Estimated by a model fitted to DFT

Task: estimate the estimated HSE06 result for a nearest-neighbor pair of a F_i interstitial and phosphorus replacing an aluminum atom in θ-Al2O3.
Answer: binding energy of the neutral pair 3.58 eV

Q: What does ML-HSE06 give for the nearest-neighbour configuration of Zn occupying one Hf site and In at a site normally held by Zr in HfZrO4 (Pc) (an ordered alloy)?
A: The binding energy at E_F = mid-gap is -0.16 eV.